{"formula": "Rb₃Pt₄Pb₄", "sg": "I4̄3m, #217", "xc": "ML-DFT-r2SCAN", "ρ [g/cm^3]": 9.7}
{"formula": "ZrTiMn5Sn3", "sg": "I4/mmm", "xc": "ML-DFT-r2SCAN", "C_abs/V of a small sphere in water (400–700 nm) [μm²/μm³]": 15.7}
{"formula": "CeYSn₂Ge₄", "sg": "Amm2, #38", "xc": "ML-DFT-r2SCAN", "volume dependence of the magnetic moment, ∂ln m/∂ln V": 0.91}
{"formula": "RaErThO6", "sg": "C2", "case": "(131) surface, from the bulk band edges", "xc": "ML-DFT-r2SCAN", "remark": "4f levels left out", "EA [eV]": 1.61}
{"formula": "LiTcO₄", "sg": "P3, #143", "xc": "ML-DFT-r2SCAN", "density of states effective mass for electrons [mₑ]": 13.0}
{"formula": "Ag2MgIn2Se5", "sg": "Cm", "case": "Se vacancy, in the growth that favours it most", "xc": "ML-r2SCAN with HSE06 band edges", "remark": "further charges may be stable", "formation energy in the -1 charge state with the Fermi level at the valence band maximum [eV]": 2.25}
{"formula": "KTP-type KSnO(AsO₄)", "case": "evaluated at temperature T = 300 K", "xc": "ML-DFT-r2SCAN", "off-diagonal contribution to lattice thermal conductivity in percent": 36.5}
{"formula": "Sr2Ag3InNi4", "sg": "P-4m2", "xc": "ML-DFT-r2SCAN", "max. plasma freq. [eV]": 3.89}